Estimates for ideal, clean interfaces

hexagonal Co (0001)/rhombohedral SrSn2As2 (0001) was studied in ML-r2SCAN+rVV10, where its ideal work of separation equals 1.45 J m⁻².

cubic DyH2 (110)/trigonal Li2CeP2 (0001) was studied in ML-r2SCAN+rVV10 (remark: this method failed a lab check: work of separation), where its ideal work of separation equals 1.01 J m⁻².

Within ML-r2SCAN+rVV10, I-42d CdSnP2(101) on Pbam Ca2SnO4(010) is found to have an ideal work of separation of 1.19 J m⁻².

Within ML-r2SCAN+rVV10, trigonal TiTe2 (0001)/cubic InSb (100) (remark: this method failed a lab check: work of separation) is found to have an ideal work of separation of 0.32 J m⁻².

Within ML-r2SCAN+rVV10, Na(110) on Mo-ended Mo3Si(110) (A15 structure) (remark: this method has passed no lab check, and failed one on pairs that react) is found to have an ideal work of separation of 1.42 J m⁻².

an Au (001) coating on OsB2 (110) was studied in ML-r2SCAN+rVV10 (remark: this method has passed no lab check, and failed one on pairs that react), where its ideal work of separation equals 2.78 J m⁻².

hexagonal La (0001)/tetragonal Na3PaF8 (110) was studied in ML-r2SCAN+rVV10 (remark: this method failed a lab check: work of separation), where its ideal work of separation equals 1.01 J m⁻².

I4/mmm MoSi2(110) on I4/mmm ZrAl3(101) was studied in ML-r2SCAN+rVV10, where its ideal work of separation equals 3.03 J m⁻².

tetragonal Nb3Si (110)/tetragonal SrO2 (001) was studied in ML-r2SCAN+rVV10 (remark: this method failed a lab check: work of separation), where its ideal work of separation equals 7.42 J m⁻².

orthorhombic Cu2GeTe3 (010)/orthorhombic Ti2Se (100) was studied in ML-r2SCAN+rVV10, where its ideal work of separation equals 2.24 J m⁻².

hexagonal WS2 (0001)/tetragonal AlInAs2 (112) [zincblende (110)] was studied in ML-r2SCAN+rVV10, where its ideal work of separation equals 0.23 J m⁻².

Within ML-r2SCAN+rVV10, cubic ZnSe (110)/monoclinic HgCdO2 (11-1) is found to have an ideal work of separation of 0.64 J m⁻².

Within ML-r2SCAN+rVV10, P63/mcm Hf5Ge3(10-10) on I4/mmm Pt2Si(112) is found to have an ideal work of separation of 4.04 J m⁻².

orthorhombic YSi (010)/rhombohedral CuAlO2 (01-12) was studied in ML-r2SCAN+rVV10 (remark: this method failed a lab check: work of separation), where its ideal work of separation equals 1.16 J m⁻².

Within ML-r2SCAN+rVV10, Pd(001) on Li2O(110) (antifluorite structure) (remark: this method failed a lab check: a work of adhesion's change between two substrates) is found to have an ideal work of separation of 1.43 J m⁻².

cubic Be2C (111)/trigonal CaMg2N2 (0001) was studied in ML-r2SCAN+rVV10, where its ideal work of separation equals 0.75 J m⁻².